Estimated by a model fitted to DFT

Calculations on Mo on the Hf site complexed with Ta on the Hf site in monoclinic hafnium(IV) oxide with ML-estimated HSE06 yield an association energy for Mo_Hf× + Ta_Hf× ⇌ (Mo_Hf–Ta_Hf)× (positive means attraction) of 0.23 eV.
Calculations on Br on the N site complexed with W on the Al site in w-aluminium nitride with ML-estimated HSE06 yield an association energy for Br_N•• + W_Al• ⇌ (Br_N–W_Al)••• (positive means attraction) of -0.74 eV.
Calculations on As on the O site complexed with Fe on the Ga site in monoclinic gallium sesquioxide with estimated HSE06 yield an association energy for As_O× + Fe_Ga× ⇌ (As_O–Fe_Ga)× (positive means attraction) of 0.4 eV.
Calculations on S on N's site next to interstitial Cu in wurtzite GaN (space group P63mc) with ML-estimated HSE06 yield an association energy for S_N• + Cuᵢ′ ⇌ (S_N–Cuᵢ)× (positive means attraction) of 0.81 eV.
With ML-predicted HSE06, we obtain for Li on Zr's site next to interstitial N in HfZrO4 (space group Pc) (an ordered alloy) an association energy for Li_Zr′′′ + Nᵢ• ⇌ (Li_Zr–Nᵢ)′′ (positive means attraction) of 1.52 eV.
With surrogate HSE06, we obtain for an I substitutional complexed with a native Si interstitial in diamond cubic elemental silicon (space group #227) an association energy for E_F at midgap (positive means attraction) of 2.25 eV.
Calculations on Ba on the Si site complexed with Sn on the Si site in alpha-quartz silicon(IV) oxide with ML-HSE06 yield an association energy for Ba_Si′ + Sn_Si× ⇌ (Ba_Si–Sn_Si)′ (positive means attraction) of 0.45 eV.
With estimated HSE06, we obtain for Be on the C site complexed with Bi on the C site in 4H-carborundum (space group #186) an association energy for Be_C× + Bi_C• ⇌ (Be_C–Bi_C)• (positive means attraction) of 1.7 eV.
Calculations on Cd on the Al site complexed with Y on the Al site in corundum (aluminum(III) oxide) with ML-estimated HSE06 yield an association energy for Cd_Al• + Y_Al× ⇌ (Cd_Al–Y_Al)• (positive means attraction) of 0.36 eV.